Estimates from a network trained on simulations for real and hypothetical materials (not simulated directly).

Formula; Theory; Remark; V_th shift [V]
amorphous SiO2/HfO2 interface with 3.6×10¹⁴ yttrium atoms per cm² added as an oxide layer; ML-r2SCAN; "a learned potential made the glass; this method failed a lab check; the HfO2 is largely crystalline"; -0.39
amorphous SiO2/HfO2 gate stack with 50% Mo–50% Ta oxide dipole layer; ML-r2SCAN; "a learned potential made the glass; this method failed a lab check; the HfO2 is largely crystalline"; -0.29
amorphous SiO2/HfO2 gate stack with 75% Sc–25% In oxide dipole layer; ML-r2SCAN; "a learned potential made the glass; this method failed a lab check; the HfO2 is largely crystalline"; -0.11
amorphous SiO2/HfO2 gate stack with 75% Ra–25% W oxide dipole layer; ML-r2SCAN; "a learned potential made the glass; this method failed a lab check; the HfO2 is largely crystalline"; -1.01
amorphous SiO2/HfO2 gate stack with 50% Ge–50% Mo oxide dipole layer; ML-r2SCAN; "a learned potential made the glass; this method failed a lab check; the HfO2 is largely crystalline"; -0.19
amorphous SiO2/HfO2 gate stack with 75% Dy–25% Te oxide dipole layer; ML-r2SCAN; "a learned potential made the glass; this method failed a lab check; the HfO2 is largely crystalline"; -0.42
amorphous SiO2/HfO2 with a dipole layer of Tl oxide; ML-r2SCAN; "a learned potential made the glass; this method failed a lab check; the HfO2 is largely crystalline"; -1.16
amorphous SiO2/HfO2 gate stack with 75% Th–25% Be oxide dipole layer; ML-r2SCAN; "a learned potential made the glass; this method failed a lab check; the HfO2 is largely crystalline"; -0.32
amorphous SiO2/HfO2 gate stack with 50% Ce–50% Gd oxide dipole layer; ML-r2SCAN; "a learned potential made the glass; this method failed a lab check; the HfO2 is largely crystalline"; -0.47
amorphous SiO2/HfO2 with an oxide layer of Th, at 10.9×10¹⁴ cations/cm²; ML-r2SCAN; "a learned potential made the glass; this method failed a lab check; the HfO2 is largely crystalline"; -0.41
amorphous SiO2/HfO2 gate stack with 75% Tb–25% Ta oxide dipole layer; ML-r2SCAN; "a learned potential made the glass; this method failed a lab check; the HfO2 is largely crystalline"; -0.29
amorphous SiO2/HfO2 gate stack with 75% Sr–25% Yb oxide dipole layer; ML-r2SCAN; "a learned potential made the glass; this method failed a lab check; the HfO2 is largely crystalline"; -0.98